Estimated by a model fitted to DFT

{"formula": "beta-Ga2O3", "case": "complex of Fe on the Ga sublattice and a single Si atom replacing O at nearest-neighbour separation", "xc": "surrogate HSE06", "association energy for Fe_Ga(0) + Si_O(+5) → Fe_Ga–Si_O(+5) [eV]": 0.66}
{"formula": "monoclinic ZrO2", "case": "K substituting for Zr paired with Y occupying one Zr site at nearest-neighbour distance", "xc": "ML-estimated HSE06", "binding energy with pair and constituents neutral [eV]": 1.09}
{"formula": "wurtzite GaN", "case": "complex of the C_N substitutional defect and substitutional F on the N site at nearest-neighbour separation", "xc": "estimated HSE06", "binding energy with the Fermi level at the valence band's top [eV]": 0.01}
{"formula": "diamond-cubic Ge", "sg": "Fd-3m", "case": "Ge vacancy and a single Na interstitial on neighbouring sites", "xc": "surrogate HSE06", "fixed-charge binding energy for v_Ge(-4) + Na_i(+1) → v_Ge–Na_i(-3) [eV]": 1.51}
{"formula": "C", "sg": "Fd-3m", "case": "substitutional Ti on the C site and N occupying one C site on neighbouring sites", "xc": "surrogate HSE06", "binding energy in the neutral charge state [eV]": 2.16}
{"formula": "α-quartz SiO2", "case": "hafnium replacing a silicon atom next to a carbon atom at an interstitial site", "xc": "ML-estimated HSE06", "complex binding energy for total charge -1 [eV]": 1.09}
{"formula": "HfZrO4", "sg": "Pc", "case": "Ge on the Hf sublattice as a nearest neighbour of Cu substituting for Hf, an ordered alloy", "xc": "ML-HSE06", "fixed-charge binding energy for Cu_Hf(-3) + Ge_Hf(0) → Cu_Hf–Ge_Hf(-3) [eV]": 0.46}
{"formula": "wurtzite AlN", "sg": "P63mc", "case": "substitutional C on the N site and substitutional Fe on the Al site on neighbouring sites", "xc": "estimated HSE06", "binding energy (positive if they attract) (C_N(-1) + Fe_Al(-1) → C_N–Fe_Al(-2)) [eV]": -0.71}
{"formula": "fluorite CaF2", "case": "P at a site normally held by Ca as a nearest neighbour of substitutional Li on the Ca site", "xc": "surrogate HSE06", "charge-conserving binding energy for Li_Ca(-1) + P_Ca(-1) → Li_Ca–P_Ca(-2) [eV]": 0.1}
{"formula": "3C-SiC", "sg": "F-43m", "case": "first-neighbour pair formed by the F interstitial and Li on the C sublattice", "xc": "estimated HSE06", "binding energy (positive if they attract) (Li_C(+1) + F_i(+1) → Li_C–F_i(+2)) [eV]": 2.48}
{"formula": "θ-Al2O3", "sg": "C2/m", "case": "C occupying one O site adjacent to Ga at a site normally held by Al", "xc": "surrogate HSE06", "energy gain upon C_O(-2) + Ga_Al(0) → C_O–Ga_Al(-2) [eV]": 0.53}
{"formula": "bixbyite In2O3", "case": "Re_In-W_In complex", "xc": "ML-HSE06", "equilibrium binding energy at mid-gap [eV]": -2.5}
{"formula": "bixbyite Y2O3", "case": "Ni substituting for Y as a nearest neighbour of F substituting for O", "xc": "estimated HSE06", "binding energy evaluated at mid-gap [eV]": 0.79}
{"formula": "β-Si3N4", "case": "nearest-neighbour pair of a single H interstitial and Sn at a site normally held by Si", "xc": "ML-HSE06", "complex binding energy for total charge -3 [eV]": -0.71}
{"formula": "monoclinic HfO2", "case": "1NN complex of Ta on the Hf sublattice with an interstitial Na atom", "xc": "surrogate HSE06", "fixed-charge binding energy (q = +2) [eV]": -0.11}
{"formula": "bulk 2H-WSe2", "case": "Re_W-Cr_i complex", "xc": "estimated HSE06", "complex binding energy with E_F at the valence band's top [eV]": -0.73}
{"formula": "diamond cubic Si", "sg": "Fd-3m", "case": "interstitial N atom and substitutional Ag on the Si site side by side", "xc": "ML-estimated HSE06", "binding energy evaluated at the valence band's top [eV]": 1}
{"formula": "rutile SnO2", "case": "As on O's site next to interstitial Na", "xc": "ML-predicted HSE06", "binding energy when E_F lies at mid-gap [eV]": -0.01}
{"formula": "rhombohedral LaAlO3", "case": "K on Al's site next to Sc on Al's site", "xc": "ML-estimated HSE06", "pair binding energy for a Fermi level at the conduction band's bottom [eV]": 0.06}
{"formula": "zinc-blende GaAs", "case": "Se on As's site next to interstitial Ni", "xc": "estimated HSE06", "binding energy (positive if they attract) (between neutral defects) [eV]": 0.04}
{"formula": "cubic BN", "case": "substitutional sulfur on the nitrogen sublattice beside an As_B substitution", "xc": "ML-predicted HSE06", "binding energy (attraction positive) for As_B(+2) + S_N(+1) → As_B–S_N(+3) [eV]": -2.13}
{"formula": "zinc-blende GaP", "case": "Be on the Ga sublattice with the Be_i defect as its nearest neighbour", "xc": "ML-predicted HSE06", "binding energy when E_F lies at mid-gap [eV]": 1.35}
{"formula": "rutile GeO2", "sg": "P42/mnm", "case": "first-neighbour pair formed by the Hf_Ge substitutional defect and one C atom in an interstitial position", "xc": "estimated HSE06", "binding energy of the 0 complex [eV]": 0.47}
{"formula": "rutile TiO2", "sg": "P42/mnm", "case": "C at a Ti site next to Sc substituting for Ti", "xc": "ML-estimated HSE06", "binding energy in the neutral charge state [eV]": 0.55}
{"formula": "HfSiO4", "sg": "I41/amd", "case": "nearest-neighbor pair of chlorine on the oxygen site and carbon substituting for oxygen", "xc": "ML-HSE06", "binding energy (positive if they attract) (C_O(+3) + Cl_O(+1) → C_O–Cl_O(+4)) [eV]": -0.4}
{"formula": "MgO", "sg": "Fm-3m", "case": "Ga on Mg's site next to Nb on Mg's site", "xc": "estimated HSE06", "binding energy, neutral complex from neutral partners [eV]": 0.83}
{"formula": "2H-MoS2", "sg": "P63/mmc", "case": "Cl_S-Co_i pair", "xc": "estimated HSE06", "stabilization energy of the pair in Cl_S(0) + Co_i(0) + e⁻ → Cl_S–Co_i(-1) [eV]": 0.29}
{"formula": "sinoite (Si2N2O)", "case": "fluorine at an oxygen site beside a calcium atom occupying a silicon site", "xc": "surrogate HSE06", "binding energy for all-neutral constituents [eV]": 5.4}
{"formula": "zinc-blende InP", "case": "H_i interstitial beside a Ta_In substitution", "xc": "ML-HSE06", "binding energy (positive if they attract) (Ta_In(+2) + H_i(+1) → Ta_In–H_i(+3)) [eV]": -0.53}